Properties predicted by machine learning for real and hypothetical materials (not calculations):

Cu5ReNiPt3 (Pmm2) by ML-r2SCAN => calculated density 14.7 g/cm^3
AlC3NSi3 (#6) by ML-r²SCANh => calculated density 3.25 g/cm^3
In2IrKO4 (#139) by ML-r2SCAN => calculated density 7.35 g/cm^3
Cd2MgPt5SrTi (#1) by ML-r2SCAN => calculated density 12.1 g/cm^3